{"formula": "Hf/diamond(111) Schottky junction", "xc": "ML-r2SCAN with HSE06 band edges", "remark": "this method failed a lab check", "n-type SBH [eV]": 4.1}
{"formula": "PtGe/ZnO(0001) Schottky junction", "xc": "ML-r2SCAN with HSE06 band edges", "remark": "this method failed a lab check", "n-type SBH [eV]": 0.3}
{"formula": "TiIr3/CdSe(10-10) Schottky junction", "xc": "ML-r2SCAN with HSE06 band edges", "remark": "this method failed a lab check", "n-type SBH [eV]": 0.0}
{"formula": "LaRh3/SiGe(001) Schottky junction", "xc": "ML-r2SCAN with HSE06 band edges", "remark": "this method failed a lab check", "n-type SBH [eV]": 0.7}
{"formula": "ZrRuSi/β-Ga2O3(010) Schottky junction", "xc": "ML-r2SCAN with HSE06 band edges", "remark": "this method failed a lab check", "n-type SBH [eV]": 0.2}
{"formula": "VPt2/Ga2AsSb(001) Schottky junction", "xc": "ML-r2SCAN with HSE06 band edges", "remark": "this method failed a lab check", "n-type SBH [eV]": 0.2}
{"formula": "Ti2Cu3 on 3C-SiC(110)", "xc": "ML-r2SCAN with HSE06 band edges", "remark": "this method failed a lab check", "n-type SBH [eV]": 0.3}
{"formula": "Pd/AlGaN2(000-1) Schottky junction", "xc": "ML-r2SCAN with HSE06 band edges", "remark": "this method failed a lab check", "n-type SBH [eV]": 2.4}
{"formula": "TiIr3/Si(001) Schottky junction", "xc": "ML-r2SCAN with HSE06 band edges", "remark": "this method failed a lab check", "n-type SBH [eV]": 0.6}
{"formula": "CrSi/6H-SiC(000-1) Schottky junction", "xc": "ML-r2SCAN with HSE06 band edges", "remark": "this method failed a lab check", "n-type SBH [eV]": 1.2}
{"formula": "AuPb2/ZnTe(110) Schottky junction", "xc": "ML-r2SCAN with HSE06 band edges", "remark": "this method failed a lab check", "n-type SBH [eV]": 1.2}
{"formula": "Sc3In/ZnO(000-1) Schottky junction", "xc": "ML-r2SCAN with HSE06 band edges", "remark": "this method failed a lab check", "n-type SBH [eV]": -0.2}